Right, the ML-estimated fundamental band gap of Ni2O5Tb is 0.32 electron volts.